Estimates, from a fitted model

For each compound: ML-estimated E_g [eV]; ML-estimated Young's modulus [GPa]; ML-estimated bulk modulus [GPa]
NaAs(PS3)2: 2.54 24.2 17
Li0.2K0.8CaBi: 0.43 37.5 27
CsAlS1.4O0.6: 4.58 34.0 27
La4ErSbS9 [P41212]: 1.94 76 65
Ge0.98Sn0.02S: 1.57 50 36
Ge0.1Pb0.5Se0.9S0.5: 1.20 33.5 29
Zr1.3Ta0.7N3.03O0.12: 1.84 279 230
C2.1Se4.9H5KO5S: 2.89 19.1 14
Li0.16Ni0.84O: 3.78 218 170
K1 Pr1 S4 Sn1: 2.54 35.6 26
H1.97Br0.03 [Pa-3]: 12.70 2.77 1.1
Cs2Na2SiO4: 5.03 53 46
Ga4 Na1 Pr1 Se8: 2.48 49.8 37
Cs1 Er1 Ni1 S3: 1.45 49.9 34
Ge0.07Pb0.9Se0.93S0.1: 0.31 61 48
Ga1 In3 Mo2 O12: 3.23 153 150